Output of a DFT surrogate for possibly hypothetical materials (not calculations):

* C28H28Cl2Cd2Sb4O10 (space group P-1): ML-r2SCAN+rVV10 mean sound speed 1.72 km/s
* PtS2 (space group R-3m), Cl on S's site, in the growth that favours it most: ML-r2SCAN+rVV10 with HSE06 band edges (remark: further charges may be stable) formation energy with Fermi level at valence band top (charge 0) 1.44 eV
* monoclinic La3Mg4Zn12Ag10Pt6 (space group Cm, monoclinic): ML-r2SCAN elastic constant (C66) 32.3 GPa
* Cs3GaAs2 (space group C2/c): ML-r2SCAN+rVV10 shifted to the HSE06 gap onset of direct absorption at 1 per μm 1.66 eV